According to ML-DFT (r2SCAN), the La-Cu-Ga compound La2Cu3Ga6 in P-62m has a lowest unscreened intraband plasma energy over electric-field directions of 2.94 eV.

According to ML-DFT (r2SCAN), the Y-Mg-Ag compound YMg2Ag in Cmcm has a lowest unscreened intraband plasma energy over electric-field directions of 3.48 eV.